Estimated by a model fitted to DFT

When a hexagonal Zr(10$\bar{1}$0)/orthorhombic AuSn$_{4}$(110) stack is calculated with ML-predicted r2SCAN+rVV10, the work of separation is 2.84 J/m². When Ga(010) on a Li$_{2}$O(111) substrate is calculated with ML-predicted r2SCAN+rVV10 (remark: this method failed a lab check: a work of adhesion's change between two substrates), the work of separation is 0.52 J/m². We ran ML-predicted r2SCAN+rVV10 on an orthorhombic SiS$_{2}$(010)/tetragonal CuInS$_{2}$(110) stack and found that its work of separation is 0.2 J/m². When a hexagonal Co(0001)/orthorhombic PtGe(011) stack is calculated with ML-predicted r2SCAN+rVV10, the work of separation is 2.69 J/m². We ran ML-predicted r2SCAN+rVV10 on a cubic Mo$_{3}$Ge(100)/tetragonal BiOCl(001) stack (remark: this method failed a lab check: work of separation) and found that its work of separation is 0.82 J/m². We ran ML-predicted r2SCAN+rVV10 on a monoclinic HfSe$_{3}$(001)/orthorhombic SiS$_{2}$(110) stack and found that its work of separation is 0.19 J/m². When a face-centered cubic Ag(110)/cubic SrF$_{2}$(110) stack is calculated with ML-predicted r2SCAN+rVV10 (remark: this method failed a lab check: work of separation), the work of separation is 0.69 J/m². We ran ML-predicted r2SCAN+rVV10 on Fm-3m Mg2Ge(111) on Pnma MoO3(100) and found that its work of separation is 1.34 J/m². When an α-W(110)/tetragonal Ta$_{4}$N$_{5}$(001) stack is calculated with ML-predicted r2SCAN+rVV10, the work of separation is 3.47 J/m². When an α-Th(111)/cubic ZnSe(100) stack is calculated with ML-predicted r2SCAN+rVV10 (remark: this method failed a lab check: work of separation), the work of separation is 1.83 J/m². We ran ML-predicted r2SCAN+rVV10 on a tetragonal GeO$_{2}$(110)/tetragonal SrHBr(001) stack and found that its work of separation is 0.33 J/m². When a hexagonal Pd$_{2}$Ge(10$\bar{1}$0)/monoclinic ScNbO$_{4}$(11$\bar{1}$) stack is calculated with ML-predicted r2SCAN+rVV10 (remark: this method failed a lab check: work of separation), the work of separation is 0.92 J/m².